Neural-network predictions for possibly hypothetical materials

Compound & Symmetry & System & Method & Remark & Result \\
\hline
O18Sr6Ta5 & R-3 & - & ML-r²SCAN & - & E_f -3.28 eV/atom \\
largely disordered Al3Ti on top of a-HfO2 & - & - & ML-r²SCAN & a learned potential made the glass & unrelaxed interfacial separation energy per unit area 2.27 J m⁻² \\
BeCa4O5 & I4 & - & ML-r²SCAN & - & optical dielectric constant 3.46 \\
C3H5ClN4O4 & P2_1/c & - & ML-r2SCAN+rVV10 & - & estimated energy gap 3.53 eV \\
Au2NbRu2 & C2/m & - & ML-r²SCAN & - & Drude plasma frequency 3.85 eV \\
Ge2IrPtRh2 & P4_2/mmc & - & ML-r²SCAN & - & E_f -0.39 eV/atom \\
Li2GeO2(OH)2·4H2O & P-1 & V_H & ML-r2SCAN+rVV10 with HSE06 band edges & further charges may be stable & (-/0) level relative to the valence band maximum 2.36 eV \\
YSi(001) grown on SnO2(100), coincidence cell 3 & - & - & ML-r2SCAN+rVV10 & this method failed a lab check & work of separation 2.51 J m⁻² \\
PdSn3/InGaAs2(001) & - & - & ML-r2SCAN with HSE06 band edges & this method failed a lab check & Schottky barrier to the conduction band -0.01 eV \\
Rb3Mg2NpSbIrSe7 & P-1 & - & ML-r²SCAN & - & estimated energy gap 1.05 eV \\
C28H24CoN18 & P-1 & (011) surface, from the bulk band edges & ML-r²SCAN & - & VBM depth below vacuum 5.28 eV \\
monolayer Sb2Te3 on Ti3C2Cl2 & - & - & ML-r2SCAN+rVV10 & - & unrelaxed separation energy per unit area 0.22 J m⁻² \\